# A fitted model's guesses

Calculations on a Bi(0001)/orthorhombic perovskite-structured LaScO3(100) stack with ML-r2SCAN+rVV10 with HSE06 band edges yield an E_c − E_F at the interface of 3.0 eV.